Within ML-r²SCAN+rVV10, amorphous tin silicon oxynitride (Sn0.56Si0.44O1.825N0.117) (remark: a learned potential made the glass) is found to have an E of 92 GPa.
amorphous B0.49Ni0.3Co0.11Cr0.1 was studied in ML-r2SCAN (remark: a learned potential made the glass; the modulus is about 15% above a fully relaxed glass's), where its E equals 200 GPa.
Within ML-r²SCAN+rVV10, amorphous Hf72Li19Al9 oxynitride with 50% N (remark: a learned potential made the glass) is found to have an E of 150 GPa.
amorphous B0.46Fe0.4Ta0.14 was studied in ML-r2SCAN (remark: a learned potential made the glass; the modulus is about 15% above a fully relaxed glass's), where its E equals 236 GPa.
amorphous Te50Ta39Ti11 oxide was studied in ML-r²SCAN+rVV10 (remark: a learned potential made the glass), where its E equals 66 GPa.
Within ML-r²SCAN+rVV10, amorphous Al0.72Si0.18Hf0.1Ox (remark: a learned potential made the glass) is found to have an E of 138 GPa.
amorphous TiZrOx (Ti:Zr = 78:22) was studied in ML-r²SCAN+rVV10 (remark: a learned potential made the glass), where its E equals 128 GPa.
amorphous Ta92Lu8 oxide was studied in ML-r²SCAN+rVV10 (remark: a learned potential made the glass), where its E equals 92 GPa.